crystal	space group	method	result
C$_{11}$H$_{12}$N$_{4}$O$_{8}$Mg$_{2}$	P-1	ML-r²SCAN+rVV10	hole mass 12.0 m_e
Tl2GeBr4	C2/m	ML-r²SCAN+rVV10, without spin-orbit coupling, averaged at 300 K, over all directions	mean hole mass 0.51 mₑ
CdMgBaTe$_{3}$	Cmcm	ML-DFT-r2SCAN	hole mass 0.65 m_e
Cr$_{2}$MnCa$_{3}$S$_{8}$	P2$_{1}$	ML-r²SCAN+U	hole mass 2.64 m_e
BaSrMn3O8	R-3	ML-r²SCAN+U	hole mass 5.1 m_e
Ba$_{3}$Sb$_{2}$Rh$_{2}$PbF$_{24}$	R3m	ML-r²SCAN+rVV10	hole mass 29.4 m_e
In$_{4}$SiS$_{4}$	P-3	ML-DFT-r2SCAN	hole mass 0.77 m_e
KC$_{2}$N$_{2}$I	C2/m	ML-r²SCAN+rVV10	hole mass 2.02 m_e
AuTlCl$_{6}$	C2/m	ML-r²SCAN+rVV10	hole mass 2.50 m_e
Y2MnS4	Cmc21, No. 36	ML-r²SCAN, averaged at 300 K, over all directions	mean hole mass 3.15 mₑ
V$_{3}$Ca$_{2}$SrRb$_{3}$Se$_{12}$	P1	ML-r²SCAN+rVV10	hole mass 2.11 m_e
VTaBaO$_{6}$	P312	ML-DFT-r2SCAN	hole mass 1.73 m_e
Se16H20N2OS	Cm	ML-r²SCAN+rVV10	hole mass 3.7 m_e
PdKAsS$_{4}$	I4/mcm	ML-r²SCAN, averaged at 300 K, over all directions	mean hole mass 2.22 mₑ
Tl4IBr3	Cmmm	ML-r²SCAN+rVV10	hole mass 0.36 m_e
PuNiLaO$_{6}$	P-31c	ML-r²SCAN+U	hole mass 5.9 m_e